Q: What does ML-DFT-r2SCAN give for Bi2MgPtO6 (P2_1/c, #14)?
A: The ion-clamped dielectric constant (r²SCAN) is 6.67.